Surrogate-model predictions for materials that may not exist (not first-principles results)

LuFe6Co4Ga2 [Immm] by ML-DFT (r2SCAN) -> enthalpy of formation -0.15 eV atom⁻¹
interface between MgPd and HfO2 by ML-DFT (r2SCAN) (remark: a learned potential made the glass; this method failed a lab check) -> effective metal work function 3.66 eV
rhombohedral MgPdF6(01-12)/hexagonal CdS(10-10) interface, coincidence cell 4 by ML-r2SCAN+rVV10 (remark: this method failed a lab check) -> separation work 0.53 J m⁻²
Al0.64Zr0.16Si0.11Y0.09O1.635 glass by ML-r2SCAN+rVV10 (remark: a learned potential made the glass) -> Young's modulus 134 GPa